# Machine-learning estimates for known or invented materials (not calculations)

Crystal; Symmetry; System; Functional; Remark; Result
orthorhombic Mn₃AsS₄; Pmn2₁, orthorhombic; F-on-S substitution; ML-hybrid DFT (HSE06); further charges may be stable; transition level above valence band (+1/0) 0.93 eV
amorphous Be0.8Y0.2O1.1 on monolayer WSe2; -; -; ML-r2SCAN with hybrid band edges; "a learned potential made the glass; this method failed a lab check"; electron barrier 2.91 eV
Fm3̄m K₂Se(110)/P2/c GdTaO₄(001) heterostructure, fit 3; -; -; ML-r2SCAN+rVV10 with HSE06 band edges; 4f levels left out; valence offset (film less substrate) 2.36 eV
rhombohedral Zr₃La₃Si₂Te₈As₁₀; R3̄m, rhombohedral; -; ML-r2SCAN, quasi-harmonic to first order; -; mean linear thermal expansion at 300 K by r2SCAN 11.7 10⁻⁶/K
single-layer α-In₂Se₃ (tetrahedral In down) on a Pb(111) electrode; -; -; ML-r2SCAN+rVV10; -; unrelaxed work of separation 0.33 J/m²
trigonal InCa₂O₃; P3̄1m, trigonal; -; ML-r2SCAN+rVV10; -; formation energy -2.64 eV per atom
tetragonal AuNi₂Mg; P4/mmm, tetragonal; -; ML-DFT (r2SCAN); -; estimated band gap 0.00 eV
rhombohedral SrCaNF; R3m, rhombohedral; at a temperature of 300 K; ML-DFT (r2SCAN); -; isotopically pure lattice thermal conductivity 4.2 W/(m K)
orthorhombic BaB₂Se₆; Cmce, orthorhombic; F-on-Se substitution, under the most favorable growth conditions for the defect; ML-r2SCAN with HSE06 band edges; further charges may be stable; formation energy with Fermi level in mid gap 1.07 eV
melt-quenched amorphous Nb₀.₄₃Ti₀.₂₇Al₀.₂₄Zr₀.₀₆O₂.₁; -; -; ML-r2SCAN+rVV10; a learned potential made the glass; density 4.19 g/cm³
In₀.₈₇₅Ga₀.₁₂₅As₀.₄₃₇₅P₀.₅₆₂₅–Zn₀.₆₈₇₅Cd₀.₃₁₂₅S₀.₃₇₅Te₀.₆₂₅ heterointerface grown on InP(001); -; -; ML-HSE06 + spin-orbit coupling; this method failed a lab check; electron barrier from the first layer into the second 0.60 eV
triclinic ZnAu₃Ti₂; P1̄, triclinic; -; ML-DFT (r2SCAN); -; estimated band gap 0.00 eV
monoclinic SnMgLu₂O₆; P2₁/c, monoclinic; -; ML-hybrid DFT (HSE06); -; formation energy -2.91 eV per atom
triclinic Al₉As₈N; P1, triclinic; neutral N vacancy, N-rich; ML-DFT (r2SCAN); -; formation energy 4.22 eV
hexagonal Sc₄N₃Br; P6₃/mmc, hexagonal; -; ML-DFT (r2SCAN); -; phonon-limited resistivity at 300 K 40.1 μΩ cm
melt-quenched amorphous lanthanum yttrium oxynitride (Y/(La+Y) = 0.44, N/(N+O) = 0.5); -; -; ML-r2SCAN+rVV10; a learned potential made the glass; Young's modulus 75 GPa
hexagonal molybdenum sulfoselenide; P6₃mc, hexagonal; Cr-on-Mo substitution; ML-r2SCAN+rVV10 with HSE06 band edges; further charges may be stable; transition level above valence band (0/-1) 0.72 eV
orthorhombic InCeSb₂; C222₁, orthorhombic; -; ML-hybrid DFT (HSE06); -; estimated band gap 0.00 eV
In₀.₃₁₂₅Ga₀.₆₈₇₅As₀.₇₅Sb₀.₂₅–GaSb₀.₆₈₇₅As₀.₃₁₂₅ heterointerface grown on InAs(001); -; -; ML-HSE06 + spin-orbit coupling; this method failed a lab check; electron barrier from the first layer into the second 0.37 eV
KCuPdS5; P21/m; (111) surface; ML-r2SCAN+rVV10; -; ionization energy 4.51 eV
tetragonal MnCu₂GeTe₄; I4̄2m, tetragonal; -; ML-r2SCAN+rVV10, quasi-harmonic to first order; -; mean linear thermal expansion at 300 K by r2SCAN 8.4 10⁻⁶/K
hexagonal Nb₃ScN₄; P6̄m2, hexagonal; neutral N vacancy, N-rich; ML-DFT (r2SCAN); -; formation energy 3.73 eV
monoclinic Ag₅LaBa₂S₆; C2/m, monoclinic; Zr-on-La substitution; ML-r2SCAN with HSE06 band edges; further charges may be stable; transition level above valence band (+1/0) 1.72 eV
Al(Ca) alloy at 650 K; -; -; ML-DFT (r2SCAN); -; free energy of segregation to grain boundaries -1.08 eV
orthorhombic Nb₃AgO₈; Ibam, orthorhombic; W-on-Nb substitution; ML-hybrid DFT (HSE06); further charges may be stable; transition level above valence band (+1/0) 2.60 eV
ZrO₂–crystalline Zr₃WN₄ interface; -; -; ML-DFT (r2SCAN); "a learned potential made the glass; this method failed a lab check"; effective work function 3.53 eV
(023)-oriented orthorhombic Ti₂HfN₄ surface; Cmcm, orthorhombic; -; ML-DFT (r2SCAN); -; work function 5.66 eV
(102)-oriented tetragonal Al₂CuAgSe₄ surface; I4̄2m, tetragonal; -; ML-DFT (r2SCAN); -; surface energy 0.39 J/m²
In₀.₃₇₅Ga₀.₆₂₅As₀.₇₅P₀.₂₅–GaP₀.₈₁₂₅As₀.₁₈₇₅ heterointerface grown on GaP(110); -; -; ML-HSE06 + spin-orbit coupling; this method failed a lab check; electron barrier from the first layer into the second 0.54 eV
tetragonal Rh₂ErB₂C; I4/mmm, tetragonal; -; ML-DFT (r2SCAN); 4f levels left out; estimated band gap 0.00 eV
LaGaO₃–LaScO₃ heterointerface grown on SrTiO₃(001); -; -; an ML model of a dielectric-dependent hybrid + spin-orbit coupling; this method failed a lab check; electron barrier from the first layer into the second 0.59 eV
C14H11N3O2Se; P-1; -; ML-r2SCAN+rVV10; -; estimated band gap 2.11 eV